# Output of a DFT surrogate for possibly hypothetical materials (not calculations)

According to ML-DFT (r2SCAN), trigonal barium calcium nitride (BaCa2N2) (space group P-3m1) has a vibrational part of the static dielectric constant of 26.1.
According to ML-DFT (r2SCAN), tetragonal ThOS (space group P4/nmm) has a vibrational part of the static dielectric constant of 16.5.
According to ML-DFT (r2SCAN), Hg2SnSiP4 (space group I-4) has a vibrational part of the static dielectric constant of 5.1.
At the ML-DFT (r2SCAN) level, monoclinic indium scandium oxide (InSc15O24) (space group C2) shows a vibrational part of the static dielectric constant of 11.6.